{"compound": "CaRu2O6", "space_group": "P6_3/mcm", "system": "T/K = 300", "method": "ML-r2SCAN meta-GGA", "lattice thermal conductivity without isotope scattering [W/(m K)]": 8.8}
{"compound": "iridium trifluoride", "space_group": "R-3c", "system": "H in an interstitial position", "method": "ML-r²SCAN with HSE06 band edges", "remark": "further charges may be stable", "(-/0) level relative to the valence band maximum [eV]": 2.13}
{"compound": "amorphous SiO2/HfO2 interface modified by an oxide layer of 50 at.% Ac and 50 at.% Y on a cation basis", "method": "ML-r2SCAN meta-GGA", "remark": "a learned potential made the glass; this method failed a lab check; the HfO2 is largely crystalline", "ΔV_th [V]": -0.518}
{"compound": "Nb2CS2/ML Bi2Se3", "method": "ML-r²SCAN+rVV10 with HSE06 band edges", "remark": "this method failed a lab check", "Schottky barrier Φ_n [eV]": 0.17}
{"compound": "P213 CoSi(110) on P21/c As2Se3(010)", "method": "ML-r²SCAN+rVV10", "remark": "this method failed a lab check", "work of separation W_sep [J m-2]": 0.86}
{"compound": "SnS2", "space_group": "P-3m1", "system": "Cl on S's site, in the growth that favours it most", "method": "ML-r²SCAN+rVV10 with HSE06 band edges", "remark": "further charges may be stable", "formation energy ΔE_f with the Fermi level at the center of the bandgap [eV]": -0.03}
{"compound": "amorphous ZnO-MgO-Al2O3 (molar ratio 70.5:25.9:3.6)", "method": "ML-r²SCAN+rVV10", "remark": "a learned potential made the glass", "formation energy E_f [eV per atom]": -1.98}
{"compound": "Ag3Sn2ClF6", "space_group": "P-1", "system": "S-for-F substitution, Δμ at the growth limit of lowest defect ΔH_f", "method": "ML-r²SCAN with HSE06 band edges", "remark": "further charges may be stable", "formation energy ΔE_f with the Fermi level at the center of the bandgap [eV]": 1.32}
{"compound": "CaNb(YO3)2", "space_group": "P-1", "method": "ML-HSE06 hybrid DFT", "predicted energy gap [eV]": 1.89}
{"compound": "ZrTi3Te8", "space_group": "R-3m", "system": "(0001) surface", "method": "an ML model of the study of adsorption in HSE06 (starting from r²SCAN's structures)", "ΔE_ads(OH) at the HSE06 level [eV]": 1.04}
{"compound": "Cu2CdPS4", "space_group": "Pmn2_1", "method": "ML-r2SCAN meta-GGA", "remark": "without LO-TO splitting", "top zone-centre optical mode [cm⁻¹]": 505}
{"compound": "amorphous In2O3-SnO2-ZnO (33.1 mol% ZnO and 32.5 mol% In2O3, balance SnO2)", "method": "ML-r2SCAN meta-GGA", "remark": "a learned potential made the glass", "static dielectric constant ε_0": 15.5}